Neural-network predictions for possibly hypothetical materials (not simulated directly):

When CaLaCd [I4mm] is calculated with ML-r2SCAN, the cohesive energy is 2.60 eV/atom.
When CaCuSn2S4 [Pc] is calculated with ML-r2SCAN, the cohesive energy is 3.87 eV/atom.
We ran ML-r2SCAN on Ce1 O1 Ru1 S1 [P3m1, no. 156] and found that its cohesive energy is 6.07 eV/atom.
When C8 Mo3 Ta4 [I4/mmm, no. 139] is calculated with ML-r2SCAN, the cohesive energy is 7.48 eV/atom.
When Be4 Ga8 Ge3 N16 Si1 [I-4, no. 82] is calculated with ML-r2SCAN, the cohesive energy is 4.83 eV/atom.
We ran ML-r2SCAN on Li1 Ni5 S8 [F-43m, no. 216] and found that its cohesive energy is 3.98 eV/atom.
When Ce1 Ir3 Ni3 Os1 Ta4 [P3, no. 143] is calculated with ML-r2SCAN, the cohesive energy is 7.17 eV/atom.
When Ge1 Li3 S2 Te1 [P2_1/c, no. 14] is calculated with ML-r2SCAN+rVV10, the cohesive energy is 3.53 eV/atom.
We ran ML-r2SCAN on titanium nitride bromide (TiNBr) [P6_1, no. 169] and found that its cohesive energy is 5.13 eV/atom.
We ran ML-r2SCAN on Rh7Zn [Fm-3m] and found that its cohesive energy is 5.05 eV/atom.
We ran ML-r2SCAN on NaSn2Sb3 [Immm] and found that its cohesive energy is 2.61 eV/atom.
When Nb2 S2 Zr1 [P1, no. 1] is calculated with ML-r2SCAN+rVV10, the cohesive energy is 6.30 eV/atom.